# Learned estimates of DFT results for materials that may not exist (not calculations)

| formula | symmetry | case | theory | remark | result |
|---|---|---|---|---|---|
| O in Ta at 800 K | - | - | ML-r2SCAN | - | free energy of segregation to grain boundaries -1.33 eV |
| c-BN(001)/GdB₆ interface | - | - | ML-r2SCAN with HSE06 band edges | this method failed a lab check; 4f levels left out | electron barrier 2.78 eV |
| Cd₂CaRb₃Br₉ | P1̄, no. 2 | - | ML-r2SCAN | - | mean electron effective mass 0.41 m_e |
| a-GeSiSe (atomic ratio Ge:Si:Se = 25:58:17) | - | - | an ML model of a learned potential | - | density 3.93 g/cm³ |
| HoAgTe2 | P3m1 | temperature: 300 | ML-r2SCAN+rVV10 | - | mean lattice thermal conductivity with one isotope of each element at 300 K by the Boltzmann equation in r2SCAN 0.84 W/(m K) |
| amorphous Zn75Mg14Ga11 oxide | - | - | ML-r2SCAN | a learned potential made the glass | static dielectric constant 11.6 |
| Sc₃SnSiO₁₆As₃ (102) | P4̄m2, no. 115 | - | ML-r2SCAN | - | surface energy 1.01 J/m2 |
| LiNd3MnCo2As2S9 | P63 | - | ML-HSE06 | - | electronic permittivity 7.62 |
| GaDyW2O8 | Pc | - | ML-HSE06 | 4f levels left out | predicted band gap 1.99 eV |
| junction between InGaP (In content 31.25%) and AlGaP (Al content 31.25%), coherently strained to (001)-oriented In₀.₁₂₅Ga₀.₈₇₅As | - | - | ML-HSE06 + spin-orbit coupling | this method failed a lab check | hole barrier from the first layer into the second 0.05 eV |
| MgCl₂ bilayer (space group No. 164) | - | - | ML-r2SCAN+rVV10 | this method failed a lab check | work of separation 0.168 J/m² |
| LuMgCuAs2 | P3m1 | (01-15) surface | ML-r2SCAN+rVV10 | - | ionization energy 4.04 eV |
| Ca₃As₂ | Pnma, no. 62 | - | ML-HSE06 | - | electronic permittivity 7.62 |
| C₃₂H₂₈Cl₂MnN₄O₂ | P1̄, no. 2 | - | ML-HSE06 | - | predicted band gap 2.75 eV |
| KCdAuS2 | P2/c | - | ML-GW (G₀W₀@r2SCAN) | - | predicted band gap 3.48 eV |
| Rb₂GeO₂S | C2/m, no. 12 | - | ML-r2SCAN+rVV10 | - | hole mass 4.7 m_e |
| a-PbTeS (atomic ratio Pb:Te:S = 15:44:41) | - | - | ML-r2SCAN with HSE06's shift | a learned potential made the glass; this method failed a lab check | predicted Tauc gap 0.75 eV |
| Mg4BiO5 | I4 | - | ML-r2SCAN | - | predicted band gap 0.00 eV |
| a-W–Zr–Zn–O (19.2 at.% W, 5.8 at.% Zr, 2.8 at.% Zn and 72.1 at.% O) | - | - | ML-r2SCAN | a learned potential made the glass | static dielectric constant 11.8 |
| B | R3̄m, no. 166 | point defect Hᵢ, in the growth that favours it most | ML-r2SCAN with HSE06 band edges | further charges may be stable | formation energy with Fermi level in mid gap 2.44 eV |
| Ge₃W₄Mo₂ | P3̄m1, no. 164 | - | ML-r2SCAN | - | bulk modulus 248 GPa |
| Si(100)/LaH₂ interface, with interfacial Sb | - | - | ML-r2SCAN with HSE06 band edges | this method failed a lab check | electron barrier 0.09 eV |
| CdF₂(110) (Fm3̄m) deposited on AlInAs₂(100) (P4̄m2) [zincblende (110)] | - | - | ML-r2SCAN+rVV10 with HSE06 band edges | - | valence offset (film less substrate) -4.73 eV |
| Ca2HfO4 | C2/m | interstitial Hf, in the growth that favours it most | ML-r2SCAN with HSE06 band edges | further charges may be stable | formation energy with Fermi level in mid gap -1.22 eV |
| Al(111)–ML α-In₂Se₃ (octahedral In down) interface | - | - | ML-r2SCAN+rVV10 | - | unrelaxed work of separation 0.87 J/m² |
| Y₄C₃ | I4₁/a, no. 88 | carriers: electrons | ML-HSE06 with spin-orbit coupling where it matters, over all directions | - | mean electron effective mass 0.37 m_e |
| a-AlSiSbSe (atomic ratio Al:Si:Sb:Se = 47:22:9:22) | - | - | ML-r2SCAN+rVV10 | a learned potential made the glass | Young's modulus 68 GPa |
| a-Ge–Al–Si–B–O (13.3 at.% Ge, 12.9 at.% Al, 7.5 at.% Si, 2.2 at.% B and 64.2 at.% O) | - | - | ML-r2SCAN | a learned potential made the glass | static dielectric constant 6.13 |
| Ni4Pd2Rh3 | C2/m | - | ML-r2SCAN | - | predicted band gap 0.00 eV |
| ZnLa₂O₄ | C2/m, no. 12 | - | ML-r2SCAN | - | mean electron effective mass 0.65 m_e |
| a-FeNiN (atomic ratio Fe:Ni:N = 47:34:19) | - | - | ML-r2SCAN | a learned potential made the glass | density 7.58 g/cm³ |
| Cd₄Al₂Lu₃Er₃S₁₆ | P2₁, no. 4 | - | ML-r2SCAN | - | hole mass 1.79 m_e |